Within ML-r²SCAN+rVV10, BiKGeS4 (space group P21, no. 4) (remark: without LO-TO splitting) is found to have an ω_max(Γ) of 415 1/cm.
Within ML-r2SCAN meta-GGA, Mg2H3Br (space group P-3m1) is found to have a formation energy per atom of -0.55 eV per atom.
Within ML-r²SCAN with HSE06 band edges, the point defect Te_Sc in Sc7YTe12 (space group R-3m, no. 166) (remark: further charges may be stable) is found to have a transition level ε(-1/0) measured from the VBM of 0.46 eV.
A (3 0 -1) slab of La3BaSbSi3O13 (space group Cm, no. 8) (from the bulk band edges) was studied in ML-HSE06 hybrid DFT, where its IP equals 6.70 eV.
ZrNi3O5 (space group Cm, no. 8) was studied in ML-r2SCAN meta-GGA, where its bulk modulus B equals 167 GPa.
Within ML-r²SCAN with HSE06 band edges, Zr2Cu on 4H-SiC(0001) (remark: this method failed a lab check) is found to have an electron injection barrier of 1.21 eV.
amorphous Sc43Si32Ti14Al11 oxide was studied in ML-r2SCAN meta-GGA (remark: a learned potential made the glass), where its estimated band gap (tail states included) equals 3.38 eV.
Within an ML model of the study of adsorption in HSE06+D4 (starting from r²SCAN+rVV10's structures), a (1 2 1) slab of Pt12Ti (space group Imm2, no. 44) is found to have a HSE06-D4 Ead of S of -2.17 eV.
GeTe6O12 (space group R3, no. 146) was studied in ML-r²SCAN, quasi-harmonic to first order, where its direction-averaged linear expansion coefficient αL(300 K) computed with the r2SCAN functional equals 13.1 10⁻⁶/K.
NaCa3Mn8O16 (space group Pm) was studied in ML-r²SCAN+U, where its bulk modulus B equals 152 GPa.
Within ML-r²SCAN+rVV10, Sn (100) [I41/amd] grown on TaC (100) [Fm-3m], fit 2 (remark: this method failed a lab check) is found to have an interfacial work of separation of 1.14 J/m2.
amorphous La58Si38Ti4 oxynitride with 23% N was studied in ML-r2SCAN meta-GGA (remark: a learned potential made the glass), where its ΔE_form equals -2.95 eV per atom.
AcMoO3 (space group Pnma) was studied in ML-r²SCAN+U+rVV10, where its formation energy per atom equals -2.98 eV per atom.
La migration by the vacancy mechanism in LaInO3 (space group P63cm) (charge: 3, path: the easiest) was studied in ML-HSE06 on a learned potential's paths, where its activation energy for migration equals 2.60 eV.
Within ML-r2SCAN meta-GGA, a-Mg0.47Si0.33Al0.11Ta0.09O1.52 (remark: a learned potential made the glass) is found to have a ΔE_form of -2.95 eV per atom.
Au6Sr18C2S3N (space group R3m, no. 160) was studied in ML-r²SCAN+rVV10, where its unscreened plasma frequency equals 1.46 eV.
cobalt dititanate (CoTi2O5) (space group C2/c, no. 15) (300 K) was studied in ML-r²SCAN+U, where its kL (no isotope scattering) equals 6.6 W/mK.
Within ML-r²SCAN+rVV10 with HSE06 band edges, monolayer MoSi2N4 on TiC(100) (remark: this method failed a lab check) is found to have an electron injection barrier of 0.77 eV.
Within ML-r2SCAN meta-GGA, a (1 3 2) slab of ordered Cd0.6Zn0.4Te0.2S0.8 (space group Imm2, no. 44) is found to have an IP of 5.78 eV.
A (1 0 -1) slab of Sn5Co6Hf2Ba5 (space group P21/m, no. 11) was studied in ML-r2SCAN meta-GGA, where its work function φ equals 2.34 eV.
a-Se0.41Ge0.35Sb0.21Si0.03 was studied in ML-r²SCAN with HSE06's shift (remark: a learned potential made the glass; this method failed a lab check), where its estimated Eg (Tauc) equals 0.66 eV.
Within ML-r²SCAN+U, TiCr2Cu5O8 (space group C2/m, no. 12) is found to have a conduction-band effective mass of 2.45 m_e.
A (1 0 1) slab of SnPdGe (space group P4/nmm, no. 129) was studied in ML-r2SCAN meta-GGA, where its specific surface energy equals 0.62 J/m2.
Hf4TaV4Au3O20 (space group P-1) was studied in ML-r²SCAN+U and HSE06, where its low-frequency dielectric constant equals 20.6.